Learned estimates of DFT results for known or invented materials.

According to ML-PBEsol+U, MgLa2AsO6 (#14) has a birefringence Δn of 0.045. At the ML-r2SCAN meta-GGA level, BaGeV2O8 (#12) shows a birefringence Δn of 0.089. At the ML-HSE06 hybrid DFT level, Li3TaSe2S2 (#35) shows a birefringence Δn of 0.068. At the ML-HSE06, on the structure from r2SCAN, of the electrons alone, at long wavelengths level, Ti2Ta3Ba3O16 (#2) shows a birefringence Δn of 0.215.